Rough figures, taken from calculations and perturbed at random.

In the approximate r2SCAN+rVV10 with HSE06 band edges description of TiTe2/monolayer BiOBr (remark: this method failed a lab check: a barrier's change between two contacts, against spectra), the p-SBH is about 3.33 eV.
Modelling WSi2 on Si(110), with segregated Sb (remark: this method failed its lab check) with approximate r2SCAN with HSE06 band edges, one finds that the p-SBH is 0.71 eV.
Using approximate r2SCAN+rVV10 with HSE06 band edges, we find that the p-SBH for WSi2 (001) [I4/mmm] deposited on In2O3 (100) [Ia-3] (remark: this method failed a lab check: a barrier's change between two metals on one substrate) is about 3.08 eV.
The approximate r2SCAN with HSE06 band edges p-SBH for IrSi3 on amorphous ZrO2 (remark: a learned potential made the glass; doubtful) is about 4.0 eV.
Next is Ti5Si3 (10-10) [P6_3/mcm] deposited on PbTe (110) [Fm-3m] (remark: this method failed a lab check: a barrier's change between two metals on one substrate), where approximate r2SCAN+rVV10 with HSE06 band edges puts the p-SBH at about -0.02 eV.
The table lists the approximate r2SCAN+rVV10 with HSE06 band edges p-SBH for P4/mmm TiAl(110) on F-43m GaAs(100) (remark: this method failed a lab check: a barrier's change between two metals on one substrate) as 0.05 eV.
Question: For PtAl (100) [P2_13] deposited on Sc4C3 (100) [I-43d] (remark: this method failed a lab check: a barrier's change between two metals on one substrate), what is the p-SBH in approximate r2SCAN+rVV10 with HSE06 band edges? Answer: about 0.15 eV.
When an Yb3Si5/AlP (110) stack (remark: this method failed a lab check: a barrier's change between two contacts on one III–V crystal; this method failed a lab check: a barrier's change between two nitrides or other such compounds on Si or Ge) is treated with approximate r2SCAN with HSE06 band edges, the p-SBH is 1.96 eV.
The p-SBH obtained with approximate r2SCAN with HSE06 band edges for a Be5Au/AlGaSb2 (110) stack (remark: this method failed its lab check) is about 0.6 eV.
Approximate r2SCAN with HSE06 band edges predicts the p-SBH for a Zr3Si/amorphous Al2O3 gate stack (remark: a learned potential made the glass; doubtful) to be about 3.96 eV.
[approximate r2SCAN+rVV10 with HSE06 band edges] The p-SBH for ZrTe3 (10-1) [P2_1/m] deposited on Cu3TaS4 (110) [P-43m] (remark: this method failed a lab check: a barrier's change between two metals on one substrate) is about 0.9 eV.
We report the approximate r2SCAN with HSE06 band edges p-SBH for an Er3Si5/Si (110) stack, with Sn segregation (remark: this method failed its lab check; 4f levels left out) as 0.12 eV.
Here the p-SBH for RuO2 (110)/monolayer GaSe (remark: this method failed a lab check: a barrier's change between two contacts, against spectra) is given by approximate r2SCAN+rVV10 with HSE06 band edges as 0.63 eV.
